Surrogate-model predictions for materials that may not exist (not simulated directly):

Compound & Symmetry & Case & Theory & Remark & Trap level Et − Ev (+1/0) [eV] \\
\hline
InAgGeS2 & I-42d & Ge antisite on the In site (Ge_In) & ML-HSE06 & further charges may be stable & 0.7 \\
AgCuCdSiTe4 & I-4 & In on Cd's site & ML-HSE06 & further charges may be stable & 1.0 \\
ZnSe (zinc monoselenide) & P63mc & As at the Se position (As_Se) & ML-HSE06 & further charges may be stable & 0.2 \\
YAs & Fm-3m & S on As's site & ML-r2SCAN with HSE06 band edges & further charges may be stable & 0.4 \\
Ta2Ni3S8 & Pbam & F on S's site & ML-HSE06 & further charges may be stable & 0.6 \\
Ta2Hg2O7 & Imm2 & Cl at the O position (Cl_O) & ML-HSE06 & further charges may be stable & 2.4 \\
MgEr2O4 & P4122 & O vacancy defect (Vac_O) & ML-r2SCAN with HSE06 band edges & further charges may be stable; 4f levels left out & 4.1 \\
Si2(CN2)N2 & Aea2 & Ga at the N position (Ga_N) & ML-HSE06 & further charges may be stable & 2.5 \\
Hg6GeS8 & C2/m & Y at the Hg position (Y_Hg) & ML-r2SCAN+rVV10 with HSE06 band edges & further charges may be stable & 1.5 \\
MgCdGe2As4 & I-4 & Sb at the Ge position (Sb_Ge) & ML-HSE06 & further charges may be stable & 1.1 \\
Cd3ZnTe4 & I-42m & interstitial Cd & ML-HSE06 & further charges may be stable & 1.5 \\
SnCO4 & I41md & N at the O position (N_O) & ML-HSE06 & further charges may be stable & 0.2 \\
Cs2GeS3 & P-1 & S vacancy & ML-DD-RSH-CAM & further charges may be stable & 1.9 \\
Cd2GeSiP4 & I-4 & Ge vacancy & ML-r2SCAN with HSE06 band edges & further charges may be stable & 0.7 \\
BaSnS3 & Pnma & interstitial Ba & ML-HSE06 & further charges may be stable & 1.6 \\
Sr2CoTaO6 & Fm-3m & N at the O position (N_O) & ML-DD-RSH-CAM & further charges may be stable & 2.2 \\
Sr4Ta2O9 & P63/m & W at the Ta position (W_Ta) & ML-r2SCAN with HSE06 band edges & further charges may be stable & 4.2 \\
CuO (copper monoxide) & Fm-3m & O vacancy defect (Vac_O) & ML-r²SCAN & further charges may be stable & 0.9 \\
GeS2 (germanium disulphide) & P3221 & Ge self-interstitial (Ge_i) & ML-r2SCAN+rVV10 with HSE06 band edges & further charges may be stable & 1.8 \\
RbSbBrF3 & P-1 & Te on Sb's site & ML-r2SCAN with HSE06 band edges & further charges may be stable & 2.6 \\
AgInS2 (silver indium disulfide) & R-3m & Cl at the S position (Cl_S) & ML-HSE06 & further charges may be stable & 0.9 \\
Ag2HgGeS4 & Pmn21 & Hg antisite on the Ag site (Hg_Ag) & ML-HSE06 & further charges may be stable & 1.3 \\
C5H7N9 & Pc & Si at the N position (Si_N) & ML-r2SCAN+rVV10 with HSE06 band edges & further charges may be stable & 1.7 \\
BaSrZn2O2Se2 & P3m1 & Cu on Zn's site & ML-HSE06 & further charges may be stable & 0.1 \\
RaGe2O5 & Cmce & N on O's site & ML-r2SCAN with HSE06 band edges & further charges may be stable & 0.8 \\
Sn3P4 & Fd-3m & interstitial H & ML-r2SCAN with HSE06 band edges & further charges may be stable & 1.1 \\
Ag2CdZn3Ga2S8 & P1 & Sr at the Ag position (Sr_Ag) & ML-r2SCAN with HSE06 band edges & further charges may be stable & 2.6 \\
CdSiSb2 & I-42d & Ba on Cd's site & ML-r2SCAN+rVV10 with HSE06 band edges & further charges may be stable & 0.0 \\
CdMoTeO6 (cadmium telluromolybdate) & P-421m & F at the O position (F_O) & ML-HSE06 & further charges may be stable & 3.1 \\
Ba3AsN & P63/mmc & N vacancy defect (Vac_N) & ML-DD-RSH-CAM & further charges may be stable & 1.5 \\
CaPbF6 (calcium hexafluoroplumbate(IV)) & Fm-3m & Sb at the Pb position (Sb_Pb) & ML-HSE06 & further charges may be stable & 5.0 \\
Ir4SeS3F4 & P21 & O at the F position (O_F) & ML-HSE06 & further charges may be stable & 0.1 \\